Estimates, from a fitted model

Columns: ML-estimated fundamental gap [eV]; ML-estimated formation enthalpy [eV atom⁻¹]; ML-estimated thermal conductivity κ [W/(m K)]
Si0.046Ge0.945Sn0.0087In0.0003, 0.71 -0.01 11
Rb3B6IO10, 5.91 -2.5 1.9
MgO6SSr2, 6.14 -2.8 3.4
LiS, 2.21 -1.1 2.5
Cs2ZnSe2(K2O)2, 2.56 -1.4 0.70
Mg2.9Ca0.1N2, 3.03 -0.9 7.0
Ge0.96Si0.04O2, 4.94 -2.0 14
ZnSb2Te, 0.58 -0.23 2.8